According to ML-r2SCAN+rVV10, IrTi3S8 [R-3m] has an interband ε2 (1 eV) of 5.7.